These calculated values have been blurred a little, so none is exact.

Evaluating the barrier to migration along the (1 0 0) plane for hydrogen interstitial migration in hafnium dioxide (P21/c, No. 14, monoclinic, singly positive) with approximate DFT-r2SCAN gives 0.8 eV.
Applied to the Cu Σ13(510) grain boundary (structure 2) with a vacancy at the tight site, approximate r²SCAN+rVV10 (VASP, on a learned potential's structure, cutoff ev: 450, mesh ang: 32) gives the average segregation energy per defect as about -1.56 eV.
Our approximate HSE06 with spin–orbit coupling estimate of the conduction-band offset (Hg0.5Mg0.5Te minus CdTe) for the CdTe/HgxMg1−xTe (x = 0.5) heterojunction on a (001) CdTe substrate is -0.31 eV.
Property: valence-band offset (Cu3VSe4 minus NaI); system: P-43m Cu3VSe4(110) on Fm-3m NaI(110); approximate r²SCAN+rVV10 with HSE06 band edges value: 1.65 eV.
Our approximate HSE06 with spin–orbit coupling estimate of the change in n-type Schottky barrier height for the B-on-Si substitution with 2 Ti, 1 Ge and 2 Si neighbours at the a-Ti0.50(Si,Ge)0.50-on-Si0.5Ge0.5 contact (layer 1, site 3, sample 16) is about 0.10 eV.
The average segregation energy per defect that approximate DFT-r2SCAN assigns to the C-doped Mo Σ3(112) grain boundary (interstitial site 2) is about -1.58 eV.
If approximate r²SCAN+rVV10 with HSE06 band edges is used for PbTiO3(100) (P4mm) deposited on Ag2ZnSiS4(010) (Pc), the resulting conduction-band offset (PbTiO3 minus Ag2ZnSiS4) is about -0.47 eV.
In approximate PBE0, the E_bind (positive = bound) for (v_O-v_O)[1+] formed from v_O[0] + v_O[1+] associated with a vacancy of O next to a vacancy of O in monoclinic HfO2 (P21/c) is 0.22 eV.
The E_bind (positive = bound) for (Ti_Al-Zr_Al)[1−] formed from Ti_Al[1−] + Zr_Al[0] for a titanium–zirconium defect pair (Ti_Al–Zr_Al) in corundum (aluminium oxide), according to approximate PBE0, is about 0.99 eV.
